At the ML-r²SCAN+rVV10 level, P6/mmm AlB2(0001) on Fm-3m CdO(100) (remark: this method failed a lab check) shows a work of separation per unit area of 2.3 J/m².

At the ML-r²SCAN level, YTa3Fe2Ge3Ru6 (I4/mmm) shows a plasma frequency of 2.1 eV.

At the ML-r²SCAN+rVV10 with HSE06 band edges level, the CaFe2O4-type SrY2O4(001)/SiO2(100) (P4_12_12) interface shows a ΔEv (film relative to the substrate) of 1.5 eV.

According to ML-HSE, the point defect Ni_Bi in Bi2NdO4I (P4/mmm) (remark: further charges may be stable; 4f levels left out) has a (0/-) defect level above the top of the valence band of 0.3 eV.

According to ML-HSE, melt-quenched amorphous Si20.8Sr16Ta3.2O49.3N10.8 (remark: a learned potential made the glass) has a predicted band gap including tail states of 4.3 eV.

At the ML-r²SCAN+rVV10 level, melt-quenched amorphous In22.4Zn15.6Sn4.2O57.7 (remark: a learned potential made the glass) shows a Young's modulus of elasticity of 107 GPa.

According to ML-r²SCAN+rVV10 with HSE06 band edges, the cubic Li2S(111)/tetragonal SnO2(110) interface has a ΔEv (film relative to the substrate) of 2.4 eV.

According to ML-HSE, the point defect F_Te in Sr2Si3Sn5Te9S6 (C2/m) (remark: further charges may be stable) has a (0/-) defect level above the top of the valence band of 0.8 eV.